Estimates for ideal, clean interfaces

Fm-3m VN(100)/Pm-3m NiAl(110) was studied in surrogate r2SCAN+rVV10, where its work of interfacial separation equals 1.83 J/m^2.
R-3m RbYS2(10-14)/Pnnm CaCl2(110) was studied in surrogate r2SCAN+rVV10, where its work of interfacial separation equals 0.59 J/m^2.
P4/mmm TiAl(110)/P63/mcm Zr5Al3C(10-10) was studied in surrogate r2SCAN+rVV10, where its work of interfacial separation equals 3.21 J/m^2.
an Ir(001)/B-terminated MoB2(0001) (rhombohedral MoB2 structure) stack was studied in surrogate r2SCAN+rVV10 (remark: this method has passed no lab check, and failed one on pairs that react), where its work of separation (WoS) equals 4.98 J/m^2.
Pm-3n W(110)/P63/mmc Pt2Si3(0001) was studied in surrogate r2SCAN+rVV10, where its work of interfacial separation equals 4.32 J/m^2.
Within surrogate r2SCAN+rVV10, Pm-3m PrMg(100)/Cmcm Zr3AlN(010) is found to have a work of interfacial separation of 2.46 J/m^2.
Cmcm NbB(010) on Cmcm FeAl6(001) was studied in surrogate r2SCAN+rVV10, where its work of interfacial separation equals 4.13 J/m^2.
Pmc21 AlGaN2(010) [wurtzite (10-10)] on Pnma SrCaGe(100) was studied in surrogate r2SCAN+rVV10, where its work of interfacial separation equals 1.77 J/m^2.
Within surrogate r2SCAN+rVV10, P6/mmm YCu5(11-21) on P63/mmc NiSb(10-10) is found to have a work of interfacial separation of 2.01 J/m^2.
Within surrogate r2SCAN+rVV10, I41/amd Sn(101)/Ama2 Sr2GeSe4(100) (remark: this method failed a lab check: work of separation) is found to have a work of interfacial separation of 0.49 J/m^2.
Within surrogate r2SCAN+rVV10, Pmn21 WTe2(001)/P-421m BaS3(100) (remark: this method failed a lab check: work of separation) is found to have a work of interfacial separation of 0.28 J/m^2.
Within surrogate r2SCAN+rVV10, I4/mcm Ni2B(101)/P4/mmm CuAu(110) is found to have a work of interfacial separation of 3.17 J/m^2.